Surrogate-model predictions

estimated r²SCAN+rVV10 gives I4/mcm CuAl2 (110)/P6_3/mmc Ti3Al (10-10) an ideal work of separation (W_sep) of 3.35 J/m².
estimated r²SCAN+rVV10 predicts that Im-3m W (100)/I-42d ZnSnP2 (110) (remark: this method failed a lab check: work of separation) has an ideal work of separation (W_sep) of 3.45 J/m².